Values estimated by a neural network for possibly hypothetical materials (not first-principles results).

When trigonal W2TlRb3S8 (P-3m1, #164) is calculated with ML-r²SCAN+rVV10 shifted to the HSE06 gap, the refractive index perpendicular to the c axis at 589 nm is 2.58.

When tetragonal HfBe2Eu2O7 (P-421m, #113) is calculated with ML-r²SCAN shifted to the HSE06 gap, the refractive index perpendicular to the c axis at 589 nm is 1.99.

We ran ML-r²SCAN shifted to the HSE06 gap on tetragonal MgAg2GeS4 (I-42m, #121) and found that its refractive index perpendicular to the c axis at 589 nm is 2.54.

We ran ML-r²SCAN+rVV10 shifted to the HSE06 gap on trigonal barium hexafluoroplatinate (P-31c, #163) and found that its refractive index perpendicular to the c axis at 589 nm is 1.66.